# Machine-learning estimates for known or invented materials (not simulated directly)

crystal & space group & functional & result \\
\hline
BaTe$_3$S$_6$ & No. 2 & ML-r2SCAN+rVV10 shifted to the HSE06 gap & static index of refraction (electronic only) 3.25 \\
HfHgAsSe$_5$ & No. 12 & ML-r2SCAN+rVV10 & root-mean-square Fermi velocity 3.43 ×10⁵ m/s \\
Sr$_2$InGaS$_5$ & No. 36 & ML-r2SCAN + spin-orbit coupling & r2SCAN+SOC band gap 2.27 eV \\
LaPdRhGaSb & P4/nmm & ML-DFT-r2SCAN & interband contribution to ε$_2$ at 0.5 eV 63 \\
Sr2MgAl & Fm-3m & ML-DFT-r2SCAN & interband ε$_2$ averaged over 800–2500 nm 21.2 \\
ScRh$_6$GeSb$_3$ & No. 187 & ML-DFT-r2SCAN & L* (CIELAB colour) 77.0 \\
K3LiTm2Te6 & C2/m & ML-r2SCAN+rVV10 shifted to the HSE06 gap & long-wavelength refractive-index anisotropy 0.47 \\
YCu$_3$O$_8$ & No. 12 & ML-r2SCAN+U and HSE06 & normal-incidence reflectance below the band gap 0.158 \\